crystal	symmetry	method	remark	highest optical phonon frequency at Γ [1/cm]
aluminum titanate	C2/c	ML-r2SCAN	without LO-TO splitting	831
Y7AuS5	Cmcm	ML-r2SCAN+rVV10	without LO-TO splitting	312
Nd4VOSe6	P63mc	ML-r2SCAN	without LO-TO splitting	381
Mg2Np2O7	P21/m	ML-r2SCAN	without LO-TO splitting	751
Zr3Ti3PoTe5	P63mc	ML-r2SCAN	without LO-TO splitting	258
Li2LaCeO2Se2	P4mm	ML-r2SCAN	without LO-TO splitting	505
Y2FeB6	Pbam	ML-r2SCAN	without LO-TO splitting	889
Ti3Sb4O12	I-43d	ML-r2SCAN	without LO-TO splitting	905
KNaV2O6	P21/c	ML-r2SCAN	without LO-TO splitting	1006
CsY3Cu2Te6	C2/m	ML-r2SCAN	without LO-TO splitting	186
LaIr3O6	C2/m	ML-r2SCAN	without LO-TO splitting	632
spinel ZnFeCrO4	Imma	ML-r2SCAN+U	without LO-TO splitting	675